Compound, Symmetry, Case, Method, Remark, Result
monoclinic K₃InAs₂, C2/c, substitutional neodymium on the potassium site, ML-hybrid DFT (HSE06), further charges may be stable; 4f levels left out, transition level above valence band (+1/0) 1.0 eV
monoclinic Ru₂InSb₅, P2₁, "neutral antimony monovacancy, at the Sb-rich extreme", ML-DFT (r2SCAN), -, formation energy 2.7 eV
HfGe2 on ZnO(0001), -, -, ML-r2SCAN with HSE06 band edges, this method failed a lab check, electron barrier -0.9 eV
amorphous Si₁₄.₅La₁₁.₉Al₁₀.₈O₆₂.₉, -, -, an ML model of a learned potential, -, density 3.9 g/cm³
(210)-oriented cubic VSn₂ surface, Fm-3m, -, ML-DFT (r2SCAN), -, surface energy 0.8 J/m2
orthorhombic TlAgHg₂S₄, P222₁, "neutral silver monovacancy, at the Ag-rich extreme", ML-r2SCAN+rVV10, -, formation energy 1.1 eV
(100)-oriented monoclinic PdMo₂O₇ surface, P2₁/c, from the bulk band edges, ML-hybrid DFT (HSE06), -, ionization potential 8.0 eV
Rb2Sn2AsSb, P3m1, -, ML-r2SCAN+rVV10, -, electron effective mass 0.21 m_e